Estimated by a model fitted to DFT

VB(010)/CuInTe2(110)
functional: estimated r2SCAN+rVV10
remark: this method failed a lab check: work of separation
work of separation: 2.44 J/m^2

P42/nmc Nb4O5(101) on Pc Ag2ZnSiS4(010)
functional: estimated r2SCAN+rVV10
remark: this method failed a lab check: work of separation
work of separation: 1.33 J/m^2

I4/mcm CuAl2(110) on R-3 ZnGeO3(0001)
functional: estimated r2SCAN+rVV10
remark: this method failed a lab check: work of separation
work of separation: 1.47 J/m^2

TiSi2(010) [Fddd]/NaH(100)
functional: estimated r2SCAN+rVV10
remark: this method failed a lab check: work of separation
work of separation: 0.7 J/m^2

Zn(0001)/body-centered cubic W(100)
functional: estimated r2SCAN+rVV10
work of separation: 3.55 J/m^2

Rh(001) on WSi2(001)
functional: estimated r2SCAN+rVV10
remark: this method has passed no lab check, and failed one on pairs that react
work of separation: 5.58 J/m^2

Im-3 IrAs3(110) on Pm-3m CsPbBr3(110)
functional: estimated r2SCAN+rVV10
work of separation: 0.79 J/m^2

Li(110)/V3Si(100)
functional: estimated r2SCAN+rVV10
work of separation: 2.07 J/m^2

ScSb(100)/YCu5(10-10)
functional: estimated r2SCAN+rVV10
work of separation: 1.7 J/m^2

Ag(100)/LaSn3(110)
functional: estimated r2SCAN+rVV10
work of separation: 1.47 J/m^2

TaRu(110)/Pd2Si(11-21)
functional: estimated r2SCAN+rVV10
work of separation: 4.05 J/m^2

MgPd(110)/NbB2(10-11)
functional: estimated r2SCAN+rVV10
work of separation: 2.62 J/m^2